Estimated by a model fitted to DFT

quartz (SiO2) in P3_221, defect pair of Si-site Be and Si-site Ge; ML-estimated DFT-HSE06 (remark: shallow levels aren't counted); transition level below conduction band (-1/-2): 4.74 eV
hexagonal GeO2, defect pair of Ge-site Mg and vanadium at an interstitial site; ML-predicted DFT-HSE06 (remark: shallow levels aren't counted); transition level below conduction band (0/-1): 1.17 eV
ordered Hf0.5Zr0.5O2 in Pc, defect pair of Hf-site Si and Cr at an interstitial site, an ordered alloy; surrogate DFT-HSE06 (remark: shallow levels aren't counted); transition level below conduction band (0/-1): 0.82 eV
monoclinic ZrO2 in P2_1/c, defect pair of O-site S and Fe at an interstitial site; ML-predicted DFT-HSE06 (remark: shallow levels aren't counted); transition level below conduction band (+8/+7): 4.77 eV
monoclinic HfO2 in P2_1/c, defect pair of Hf-site La and a native O interstitial; ML-estimated DFT-HSE06 (remark: shallow levels aren't counted); transition level below conduction band (-1/-3): 3 eV
wurtzite AlN, defect pair of Al-site Fe and Al-site Ge; surrogate DFT-HSE06 (remark: shallow levels aren't counted); transition level below conduction band (0/-2): 0.49 eV
diamond (C), defect pair of Al at a substitutional site and Re at a substitutional site; estimated DFT-HSE06 (remark: shallow levels aren't counted); transition level below conduction band (0/-1): 0.2 eV